ML estimates for materials that may not exist (not calculations)

formula  symmetry  system  theory  remark  result
Pd(111) on a LaGaO$_{3}$(120) (orthorhombic perovskite structure) substrate  -  -  ML-r²SCAN+rVV10  this method failed a lab check  work of interfacial separation per unit area 1.38 J/m²
Ti4P3 on AlGaSb2(110)  -  -  ML-DFT-r2SCAN  -  γ$_{int}$ 1.13 J/m²
Ca$_{2}$GeTe$_{4}$  Pnma  native germanium interstitial, in the growth that favours it most  ML-r²SCAN+rVV10 with HSE06 band edges  further charges may be stable  ΔH$_{f}$ (E$_{F}$ = E$_{VBM}$ + E$_{g}$/2) 1.42 eV
PbHfO$_{3}$/AgNb$_{0.5}$Sb$_{0.5}$O$_{3}$ heterojunction (substrate: GdScO$_{3}$(001))  -  -  an ML model of a dielectric-dependent hybrid + spin-orbit coupling  this method failed a lab check  conduction band step from PbHfO$_{3}$ to AgNb$_{0.5}$Sb$_{0.5}$O$_{3}$ -0.48 eV
C$_{20}$H$_{22}$CdN$_{8}$O$_{6}$  P-1  -  ML-r²SCAN+rVV10  -  hole mass 11.6 m_e
IrGaFeO$_{6}$  P-31c  -  ML-DFT-HSE06  -  electronic part of the relative permittivity (ε$_{el}$) 9.9
WMnK$_{2}$N$_{4}$  Cm  -  ML-DFT-r2SCAN  -  B$_{0}$ 64 GPa
TaC(100)/ML SnSe$_{2}$  -  -  ML-r²SCAN+rVV10 with HSE06 band edges  this method failed a lab check  Φ$_{Bn}$ 0.02 eV
Gd2Ti6O13  C2/m  Gd migration by the vacancy mechanism, charge: 2, path: the easiest  ML-HSE06 on a learned potential's paths  -  diffusion barrier 2.68 eV
Hg0.5Mg0.5S0.5Te0.5/Al0.4375Ga0.5625As0.125Sb0.875 on InP0.5Sb0.5(110)  -  -  ML-HSE06 + spin-orbit coupling  this method failed a lab check  conduction band step from Hg$_{0.5}$Mg$_{0.5}$S$_{0.5}$Te$_{0.5}$ to Al$_{0.4375}$Ga$_{0.5625}$As$_{0.125}$Sb$_{0.875}$ 0.66 eV
PbHg$_{2}$GeP$_{4}$  I-4  -  ML-DFT-r2SCAN  -  shear modulus 31.5 GPa
TiN(100)/ML PdSe$_{2}$  -  -  ML-r²SCAN+rVV10  -  unrelaxed work of adhesion 1.42 J/m²
Zn2CaBaO2Se2  P3m1, trigonal  F_O defect  ML-DFT-HSE06  further charges may be stable  (+/0) thermodynamic transition level above the valence band edge 3.10 eV
AsSc2AlTe5  P21/m  -  ML-r²SCAN+rVV10  -  predicted band gap E$_{g}$ 0.32 eV
Mg7Al10  R-3m  -  ML-DFT-r2SCAN  -  predicted band gap E$_{g}$ 0.00 eV
Pt$_{3}$Au$_{2}$  Cmcm  (110) facet  ML-r²SCAN+rVV10  -  work function φ 5.52 eV
Zn/6H-SiC(000-1)  -  -  ML-r²SCAN with HSE06 band edges  this method failed a lab check  Φ$_{Bn}$ 2.47 eV
PdTm2BaO5  P4/mbm, tetragonal  -  ML-DFT-r2SCAN  -  B$_{0}$ 150 GPa
amorphous As–Te–Se (18 at.% As, 58 at.% Te and 24 at.% Se)  -  -  an ML model of a learned potential  -  mass density (ρ) 5.26 g/cm³
VTaO$_{5}$  P2$_{1}$/c  titanium incorporated on the tantalum sublattice  ML-DFT-HSE06  further charges may be stable  (0/-) thermodynamic transition level above the valence band edge 0.84 eV
Pt$_{2}$Bi$_{3}$Ag$_{3}$Sr$_{6}$  C2/m  (11-1) facet  ML-r²SCAN+rVV10  -  work function φ 3.02 eV
Sn$_{4}$Bi  I4$_{1}$/a  -  ML-DFT-r2SCAN  -  heat of formation 0.11 eV/atom
Rb6Gd4Rh3Cl21  Fm-3m  -  ML-DFT-r2SCAN  -  hole mass 6.9 m_e
ZrGa$_{2}$/AlGaSb$_{2}$(001)  -  -  ML-DFT-r2SCAN  -  γ$_{int}$ 0.89 J/m²